Rough figures, taken from calculations and perturbed at random.

For the hole barrier from the lower sheet into the upper for GaSe/Mo0.25W0.75Se2 bilayer (remark: this method failed a lab check: barrier for holes), the approximate r2SCAN+rVV10 with HSE06 band edges value is about 1.14 eV.
Question: For Mo0.5W0.5Te2/PtTeSe bilayer (remark: this method failed a lab check: barrier for holes), what is the hole barrier from the lower sheet into the upper in approximate r2SCAN+rVV10 with HSE06 band edges? Answer: -0.70 eV.
The hole barrier from the lower sheet into the upper that approximate r2SCAN+rVV10 with HSE06 band edges assigns to LaOCl/HfSeS bilayer (remark: this method failed a lab check: barrier for holes) is 1.49 eV.
As for YOI/MoSe2 bilayer (remark: this method failed a lab check: barrier for holes), the hole barrier from the lower sheet into the upper with approximate r2SCAN+rVV10 with HSE06 band edges comes out at 1.54 eV.
